Machine-learning estimates, not calculations

Nb5B6(010)/Zr2Si(101) / ML-predicted r²SCAN+rVV10 / work of separation: 4.1 J/m²
Pm-3m Ti3AlN(111) on Pm-3m CuAu3(110) / ML-predicted r²SCAN+rVV10 / work of separation: 3.5 J/m²